ML estimates for real and hypothetical materials (not simulated directly).

ML-r²SCAN+rVV10 run on In (110)/Mg (101̄1), fit 3 finished: contact potential difference Φ(In) − Φ(Mg) = 0.29 eV
ML-DFT-r2SCAN run on Ir₂NiV (P4/mmm) finished: degree of transport spin polarisation = -18 %